Machine-learning estimates, not calculations

Q: What does ML-r2SCAN give for carbon migration by the vacancy mechanism in Ru (P63/mmc) (hcp, on Ru's site, paired with a vacancy of Ru)?
A: The migration barrier is 1.61 eV.

Task: estimate the ML-predicted HSE06 result for B in interstitial configuration carrying total charge -1 in Sc2O3 (bixbyite).
Answer: migration enthalpy 1.88 eV

Q: What does ML-estimated r2SCAN give for Cl(i) in charge state +3 in GaN (wurtzite)?
A: The migration barrier is 1.53 eV.

Task: estimate the ML-predicted r2SCAN result for the -1 state of the N interstitial in polar orthorhombic HfO2.
Answer: activation energy for migration 0.93 eV